Estimates from a network trained on simulations (not calculations).

## LiZnPSe4 in Pna2_1, (100)-oriented surface, from the bulk band edges
ML-HSE06 hybrid DFT results
VBM depth below vacuum: 6.31 eV